Estimated by a model fitted to DFT

Within surrogate r²SCAN+rVV10, cubic zirconium dodecaboride (100) covered by cubic YIr2(110) is found to have a work of separation of 4.28 J/m².

Pd(001) on MgB-ended MgB2(10−14) (aluminium diboride structure) was studied in surrogate r²SCAN+rVV10 (remark: this method has passed no lab check, and failed one on pairs that react), where its work of separation equals 3.75 J/m².